* BiIr8S4 [I4/m]: ML-r2SCAN+rVV10 E_form -0.1 eV per atom
* MnRh2Al3 [P4/mmm]: ML-r2SCAN, quasi-harmonic to first order r2SCAN-calculated average linear thermal expansivity at T = 300 K 10 ppm/°C
* Ca3Rh5Ge [P-3m1]: ML-r²SCAN estimated band gap 0.0 eV
* ZrRhIn [P-62m], (11-21) facet: ML-RPBE RPBE-calculated hydrogen adsorption energy ΔE_H* -0.5 eV
* junction between InGaSb (In fraction 0.25) and AlGaSb (Al fraction 0.25) grown on In0.8125Al0.1875As(001): ML-HSE06 + SOC (remark: this method failed a lab check) valence band offset of In0.25Ga0.75Sb with respect to Al0.25Ga0.75Sb 0.2 eV
* ML MoS2 channel with an amorphous Sr0.7Mg0.3O dielectric: ML-r2SCAN with hybrid band edges (remark: a learned potential made the glass; this method failed a lab check) electron injection barrier 3.2 eV
* junction between SrHf0.25Sn0.75O3 and LaAl0.5Lu0.5O3 grown on KTaO3(001): an ML model of a dielectric-dependent hybrid + SOC (remark: this method failed a lab check) valence band offset of SrHf0.25Sn0.75O3 with respect to LaAl0.5Lu0.5O3 -0.9 eV
* non-crystalline Te-Se-As (28 at.% Se and 3 at.% As, balance Te): ML-r2SCAN+rVV10 (remark: a learned potential made the glass) formation energy 0.1 eV per atom